# A fitted model's guesses for known or invented materials (not simulated directly)

ML-r2SCAN+rVV10 gives rhombohedral Sr10Ca15Si6Sn4Te10 (R-3m) a rigidity modulus of 29.3 GPa.
ML-r²SCAN gives orthorhombic In4Ni4Y3 (Immm) a rigidity modulus of 30.6 GPa.
ML-r²SCAN gives hexagonal Mo4ZnAl2Nb7 (P-62c) a rigidity modulus of 69 GPa.
ML-r²SCAN predicts that tetragonal MoWMn2 (P4/mmm) has a rigidity modulus of 88 GPa.
ML-r²SCAN predicts that hexagonal Sc4Sn6Ge5Ir30 (P-62m) has a rigidity modulus of 100 GPa.
ML-r²SCAN gives BaPd2Al (P63/mmc) a rigidity modulus of 22.6 GPa.
ML-r²SCAN predicts that tetragonal BaAg2GeSe4 (I-4) has a rigidity modulus of 12.1 GPa.
ML-r2SCAN+rVV10 predicts that CrPbO4 (I41md) has a rigidity modulus of 77 GPa.
ML-r²SCAN predicts that VNb3Ir4 (Pmmm) has a rigidity modulus of 117 GPa.
ML-r²SCAN gives tetragonal Sn3Tb10Ge8 (I4/mcm) a rigidity modulus of 46.4 GPa.
ML-r²SCAN predicts that tetragonal Pt2SrBa2 (P4/mbm) has a rigidity modulus of 17.6 GPa.
ML-GGA-PBEsol gives tetragonal ZnMgBa (P4/nmm) a rigidity modulus of 10.9 GPa.
ML-r2SCAN+rVV10 gives orthorhombic AlAg2LaS4 (I222) a rigidity modulus of 21.8 GPa.
ML-r²SCAN predicts that tetragonal Ni4CaGe2 (P42/mnm) has a rigidity modulus of 59 GPa.
ML-r²SCAN predicts that orthorhombic AuPd2Ir2 (Cmcm) has a rigidity modulus of 72 GPa.
ML-r²SCAN gives orthorhombic Ag9Cd2V3O14 (Pna21) a rigidity modulus of 12.8 GPa.
ML-r²SCAN predicts that CaMn2Fe4Al6 (Cmmm) has a rigidity modulus of 73 GPa.
ML-r2SCAN+rVV10 gives Rb4Na4SiSn3S12 (P4/nmm) a rigidity modulus of 12.1 GPa.
ML-r²SCAN gives SrPd4Ga2 (P42/mnm) a rigidity modulus of 37.2 GPa.
ML-r2SCAN+rVV10 predicts that Ge2O2SeS (P4mm) has a rigidity modulus of 23.9 GPa.
ML-r²SCAN gives hexagonal Li11N4H (P63mc) a rigidity modulus of 42.9 GPa.
ML-r²SCAN predicts that monoclinic MoNb2Co3 (C2/m) has a rigidity modulus of 79 GPa.
ML-r2SCAN+U+rVV10 predicts that rhombohedral CaBi2Cs4Cl12 (R-3m) has a rigidity modulus of 9.5 GPa.
ML-r2SCAN+rVV10 predicts that triclinic tellurium monoxide (P1) has a rigidity modulus of 15.9 GPa.
ML-r2SCAN+U predicts that rhombohedral Rb3CoCl6O12 (R-3) has a rigidity modulus of 11.4 GPa.
ML-r2SCAN+rVV10 predicts that rhombohedral GaBa3Na3As4 (R-3m) has a rigidity modulus of 20.2 GPa.
ML-r²SCAN predicts that Ba4Nd2CoPO12 (Pm) has a rigidity modulus of 43.3 GPa.
ML-r²SCAN gives Mg3Pd4In2 (C2/m) a rigidity modulus of 31.8 GPa.
ML-r2SCAN+U gives Cu7Mn4O15 (Pmma) a rigidity modulus of 65 GPa.
ML-r²SCAN gives tetragonal Cu2Lu2O2SeS (P4mm) a rigidity modulus of 43.6 GPa.
ML-r²SCAN gives cubic Sn3Al4Ga6Mg3P16 (P-43n) a rigidity modulus of 42.4 GPa.
ML-r²SCAN gives monoclinic Ca4AsCl5 (C2/m) a rigidity modulus of 15.0 GPa.